Within ML-r2SCAN, Na₅Hf₂F₁₃ (C2/m) is found to have an εs of 7.